None of the values below was calculated or measured; each is a machine-learned estimate of what the named method would yield. Some random noise has been added.

The binding energy (drop in energy from two distant neutral defects to one neutral pair) that ML-HSE06 assigns to SiGe containing W on the Si sublattice and an extra Ni atom between lattice sites as nearest neighbours is about 1.54 eV.
In the case of W(110) on rhombohedral perovskite-type LaAlO3(10-14) with H at a coverage of 0.50 ML between them (remark: not checked against measurements), the interfacial work of separation from ML-r2SCAN is 0.94 J/m2.
Applied to an interstitial C atom at the interface between amorphous Al2O3 and Si3Ge(001) (remark: an idealized interface; a learned potential made the glass), ML-r2SCAN gives the interfacial dopant segregation energy as -4.1 eV.
Note that the ML-r2SCAN+rVV10 interfacial work of separation for Ga(010)/rock salt-type ZrC(001) with 0.89 ML of P between film and substrate (remark: this method has passed no lab check, and failed one on pairs that react) is 0.9 J/m².
The short answer is that the ML-HSE06 complex binding energy (sum of the two neutral formation energies minus that of the neutral pair) for a complex of a single H atom replacing Si and one Zn atom in an interstitial position at nearest-neighbour separation in Si is 4.00 eV.
Density functional theory with ML-HSE06 puts the defect-pair binding energy for the W_i defect with Ga at a site normally held by Ge as its nearest neighbour in SiGe (F-43m) (remark: all defects neutral) at 1.28 eV.
For reference, the ML-HSE06 defect-pair binding energy (all species neutral, positive for attraction) for the nearest-neighbour pair of Na occupying one Si site and a single Zn atom replacing Ge in SiGe is 1.79 eV.
Question: For the interface between Ag(111) and Ti2N(101) (anti-rutile structure) containing an amount of N equivalent to 3/4 ML (remark: not checked against measurements), what is the relaxed film-substrate work of separation in ML-r2SCAN? Answer: about 1.1 J/m².
If you need the relaxed work of separation (impurity left on the energetically preferred surface) for Fe(110) on O-ended delafossite-type PdCoO2(0001) with Cl at 2.9 atoms per nm² where the two meet (remark: not checked against measurements), ML-r2SCAN gives about 1.2 J/m2.
As for Sc substituting for Al paired with the H-on-As substitution at nearest-neighbour distance in AlAs, the neutral-pair binding energy (positive when the pair is more stable than its separate neutral parts) with ML-HSE06 comes out at about 1.00 eV.
The ML-r2SCAN+rVV10 data give the relaxed work of separation for Sn(100)/SrO(110) (rock salt structure) with O at a dose of 7.1e14 cm^-2 between film and substrate (remark: this method failed a lab check: a work of adhesion's change between two substrates) as 1.9 J/m².
Density functional theory with ML-r2SCAN puts the interface segregation energy (referenced to the dopant inside the semiconductor, negative if the best interface site attracts it) for the B-on-Si substitution at the junction of ScB2 and SiGe(001) (remark: an idealized interface) at -0.65 eV.
Method: ML-HSE06; property: complex binding energy (sum of the two neutral formation energies minus that of the neutral pair); structure: a defect pair in La2O3 (P-3m1) with substitutional Br on the O site next to Re substituting for La; value: 1.1 eV.
We consider Cd on the Si sublattice with Hf on the Ge sublattice as its nearest neighbour in SiGe, for which the ML-HSE06 pair binding energy (energy of the isolated neutral defects minus that of the neutral pair) is 0.6 eV.
The separation energy per unit area (after relaxation, impurity kept on the side that minimizes the energy) for an interface holding an amount of N equivalent to 0.31 ML between Sn(100) and LiTaO3(10-10) (lithium niobate structure) (remark: not checked against measurements), according to ML-r2SCAN, is about 0.22 J/m2.
Turning to the nearest-neighbour pair of Ti at a site normally held by Sc and vanadium substituting for Sc in Sc2O3, the ML-HSE06 neutral binding energy (referenced to the two isolated neutral defects, positive if pairing is favoured) amounts to 0.36 eV.
The entry for Si (Fd-3m) with Se on the Si sublattice sitting right next to Mo substituting for Si records the ML-HSE06 pair dissociation energy (energy needed to split the neutral pair into isolated neutral defects) as 2.34 eV.
[ML-HSE06] The neutral binding energy (referenced to the two isolated neutral defects, positive if pairing is favoured) for Na at a site normally held by Hf as a nearest neighbour of La at a site normally held by Zr in HfZrO4 (Pc) is -0.3 eV.
